Estimated by a model fitted to DFT

Mo2GaC(0001)/RbSmSe2(0001) was studied in surrogate r²SCAN+rVV10 (remark: this method failed a lab check: work of separation), where its ideal work of separation equals 0.5 J/m2. Tm(10-11)/LuPd(110) was studied in surrogate r²SCAN+rVV10, where its ideal work of separation equals 2.4 J/m2. Within surrogate r²SCAN+rVV10, MoSi2(101)/Y6WO12(10-11) (remark: this method failed a lab check: work of separation) is found to have an ideal work of separation of 2.1 J/m2. ZnRh2O4(100)/MgSe(100) was studied in surrogate r²SCAN+rVV10, where its ideal work of separation equals 1.3 J/m2. Ag3PO4(110)/SrF2(110) was studied in surrogate r²SCAN+rVV10, where its ideal work of separation equals 0.8 J/m2. Ag(111)/ZnSe(110) was studied in surrogate r²SCAN+rVV10 (remark: this method failed a lab check: work of separation), where its ideal work of separation equals 0.7 J/m2. Within surrogate r²SCAN+rVV10, Al(110)/Lu(0001) is found to have an ideal work of separation of 2.8 J/m2. rhombohedral LaAlO3(01-12)/ZnGa2Se4(100) was studied in surrogate r²SCAN+rVV10, where its ideal work of separation equals 0.3 J/m2. Within surrogate r²SCAN+rVV10, Ru4Si3(001)/NdPO4(010) (remark: this method failed a lab check: work of separation) is found to have an ideal work of separation of 0.9 J/m2. TaN(10-10) (P-6m2)/BP(100) was studied in surrogate r²SCAN+rVV10 (remark: this method failed a lab check: work of separation), where its ideal work of separation equals 1.9 J/m2. hexagonal BN(0001)/Mg2Ge(110) was studied in surrogate r²SCAN+rVV10, where its ideal work of separation equals 0.3 J/m2. NdGa2(0001)/Zn2PN3(100) was studied in surrogate r²SCAN+rVV10 (remark: this method failed a lab check: work of separation), where its ideal work of separation equals 2.2 J/m2.